ML estimates for materials that may not exist (not simulated directly):

With ML-r2SCAN+SOC, we obtain for Ba3Ti2O7 (space group Cmcm) a SOC-induced conduction-band spin splitting of 0.0 meV.
Calculations on LiSmS2 (space group C2/m) with ML-r2SCAN+SOC yield a SOC-induced conduction-band spin splitting of 0.0 meV.
Calculations on Pd3Sb2S8 (space group P-3m1) with ML-r2SCAN+SOC yield a SOC-induced conduction-band spin splitting of 0.0 meV.
Calculations on K2PbTa6Cl18 (space group R-3) with ML-r2SCAN+SOC yield a SOC-induced conduction-band spin splitting of 0.0 meV.
With ML-r2SCAN+SOC, we obtain for Cs6HPtCl5F2 (space group P2/m) a SOC-induced conduction-band spin splitting of 0.0 meV.
Calculations on C36H36Fe2O2Se2Sn (space group P1) with ML-r2SCAN+SOC yield a SOC-induced conduction-band spin splitting of 0.3 meV.
With ML-r2SCAN+SOC, we obtain for Cs2NaScBi2 (space group Ibam) a SOC-induced conduction-band spin splitting of 0.0 meV.
Calculations on ordered Cs0.5Rb0.25K0.25F (space group P2/m) with ML-r2SCAN+SOC yield a SOC-induced conduction-band spin splitting of 0.0 meV.